ML-DFT-r2SCAN predicts that Hf$_{5}$Ga$_{2}$Br$_{3}$ in R-3m, #166 has a vibrational free energy (1000 K) of -450 meV/atom.
ML-DFT-r2SCAN predicts that CdHgO2 in C2/c has a vibrational free energy (1000 K) of -349 meV/atom.
ML-DFT-r2SCAN gives AgMg$_{2}$WO$_{6}$ in P1, #1 a vibrational free energy (1000 K) of -216 meV/atom.
ML-r²SCAN+rVV10 predicts that KLuTe$_{2}$ in R-3m, #166 has a vibrational free energy (1000 K) of -519 meV/atom.
ML-r²SCAN+U gives CaMn$_{2}$F$_{6}$ in C2/c, #15 a vibrational free energy (1000 K) of -308 meV/atom.
ML-DFT-r2SCAN predicts that K2CoO3 in C2/m has a vibrational free energy (1000 K) of -298 meV/atom.
ML-r²SCAN+rVV10 predicts that Ca$_{3}$ZnTe$_{4}$ in P-3, #147 has a vibrational free energy (1000 K) of -486 meV/atom.
ML-DFT-r2SCAN gives Ba$_{5}$ScAg$_{2}$GeF$_{19}$ in R3, #146 a vibrational free energy (1000 K) of -352 meV/atom.
ML-DFT-r2SCAN gives CaSn2 in Fd-3m a vibrational free energy (1000 K) of -520 meV/atom.
ML-DFT-r2SCAN predicts that YSnSb$_{4}$Te$_{4}$ in R-3m, #166 has a vibrational free energy (1000 K) of -544 meV/atom.
ML-DFT-r2SCAN gives ZnClAg in F-43m, #216 a vibrational free energy (1000 K) of -525 meV/atom.
ML-r²SCAN+U predicts that Pb$_{3}$V$_{2}$O$_{8}$ in Cmce, #64 has a vibrational free energy (1000 K) of -310 meV/atom.